* RhMn$_3$Fe$_8$ (R3m): ML-DFT (r2SCAN) magnetic moment 2.184 μ_B/atom
* IrPdB(110) surface (Fdd2): ML-DFT (r2SCAN) direction-averaged surface stress (tensile positive) 1.95 N/m
* Sc$_8$Na$_3$NS$_4$ (R$\bar{3}$m): ML-DFT (r2SCAN) L* value 69.9
* Na$_2$Zn$_2$Al (P3m1): ML-DFT (r2SCAN) imaginary part of the interband dielectric function at 3 eV 9.1
* YMg$_2$GaGe$_2$ (Pnma): ML-DFT (r2SCAN) compressional wave velocity 4.70 km s⁻¹
* SnHgTl2Te4 (I-42m, no. 121): ML-r2SCAN+rVV10 and r2SCAN energy harvesting figure of merit in the optimum orientation 0.32 GPa
* Si10Tc3BiIr3Pt (Pbca, orthorhombic): ML-DFT (r2SCAN) elastic stiffness C66 115.1 GPa
* MgPt$_3$Ga$_2$ (Pmc2$_1$): ML-DFT (r2SCAN) density ρ 13.5 g cm⁻³
* Ca2CuZn6Al (R-3m): ML-DFT (r2SCAN) imaginary part of the interband dielectric function at 0.75 eV 68
* Si$_3$Rh$_2$Se$_7$ (C222$_1$): ML-r2SCAN and r2SCAN+rVV10 highest LO frequency of the IR-active modes 494 cm-1
* TmTaPdCu (F$\bar{4}$3m): ML-DFT (r2SCAN) reflectance (λ = 550 nm) 53.0 %
* C$_{10}$H$_{24}$Cl$_4$CuBi$_4$Te$_2$ (P$\bar{1}$): ML-r2SCAN+rVV10 predicted minimum direct band gap 1.74 eV